Estimated by a model fitted to DFT

crystal	space group	system	theory	result
elemental silicon (Si)	-	Ge–Mn defect pair (Ge_Si–Mn_i)	estimated DFT-HSE06	binding energy (positive if they attract) (Fermi level at mid-gap) 0.05 eV
hexagonal boron nitride	-	C–F defect pair (C_B–F_N)	ML-estimated DFT-HSE06	binding energy (positive if they attract) (Fermi level at the valence band's top) -2.45 eV
indium gallium zinc oxide (InGaZnO4)	P2/m, #10	Ga–O defect pair (Ga_i–O_i), an ordered alloy	surrogate DFT-HSE06	binding energy (positive if they attract) (Fermi level at the conduction band's bottom) 2.35 eV
gallium monophosphide (GaP)	-	Cd–Re defect pair (Cd_Ga–Re_Ga)	ML-estimated DFT-HSE06	binding energy (positive if they attract) (Cd_Ga(-1) + Re_Ga(+1) → Cd_Ga–Re_Ga(0)) 0.47 eV
aluminium nitride (AlN)	-	As–As defect pair (As_Al–As_Al)	ML-estimated DFT-HSE06	binding energy (positive if they attract) (As_Al(0) + As_Al(+2) → As_Al–As_Al(+2)) 0.51 eV
β-trisilicon tetranitride	-	O–Zr defect pair (O_N–Zr_Si)	ML-DFT-HSE06	binding energy (positive if they attract) (O_N(-1) + Zr_Si(0) → O_N–Zr_Si(-1)) 1.16 eV
4H-SiC	P63mc	C on Si's site next to Ti on Si's site	ML-predicted DFT-HSE06	binding energy (positive if they attract) (between neutral defects) 0.07 eV
monoclinic hafnium(IV) oxide	-	Lu–N defect pair (Lu_Hf–N_O)	ML-DFT-HSE06	binding energy (positive if they attract) (between neutral defects) 1.63 eV
molybdenite (moly disulfide)	P63/mmc, #194	Ag–Si defect pair (Ag_Mo–Si_Mo)	ML-estimated DFT-HSE06	binding energy (positive if they attract) (Ag_Mo(0) + Si_Mo(-1) → Ag_Mo–Si_Mo(-1)) 0.92 eV
zinc-blende SiGe	F-43m	Ag on Ge's site next to Zn on Si's site, an ordered alloy	estimated DFT-HSE06	binding energy (positive if they attract) (Ag_Ge(0) + Zn_Si(0) → Ag_Ge–Zn_Si(0)) 1.1 eV
gallium monoarsenide (GaAs)	-	Al–F defect pair (Al_Ga–F_As)	ML-estimated DFT-HSE06	binding energy (positive if they attract) (Al_Ga(0) + F_As(0) → Al_Ga–F_As(0)) 0.57 eV
HfZrO4	Pc	Sc on Zr's site next to Si on Hf's site, an ordered alloy	ML-DFT-HSE06	binding energy (positive if they attract) (Sc_Zr(-1) + Si_Hf(-2) → Sc_Zr–Si_Hf(-3)) -0.14 eV
β-gallium sesquioxide	-	Fe–Si defect pair (Fe_Ga–Si_Ga)	ML-DFT-HSE06	binding energy (positive if they attract) (Fe_Ga(0) + Si_Ga(+1) → Fe_Ga–Si_Ga(+1)) 0.02 eV
rutile SnO2	P42/mnm	F on O's site next to Na on Sn's site	estimated DFT-HSE06	binding energy (positive if they attract) (F_O(+1) + Na_Sn(-2) → F_O–Na_Sn(-1)) 1.8 eV
theta-Al2O3	C2/m	Ga on Al's site next to Sr on Al's site	ML-estimated DFT-HSE06	binding energy (positive if they attract) (Ga_Al(0) + Sr_Al(-1) → Ga_Al–Sr_Al(-1)) 0 eV
gallium mononitride (GaN)	-	Ba–Sb defect pair (Ba_Ga–Sb_Ga)	ML-predicted DFT-HSE06	binding energy (positive if they attract) (Ba_Ga(-1) + Sb_Ga(+2) → Ba_Ga–Sb_Ga(+1)) 0.89 eV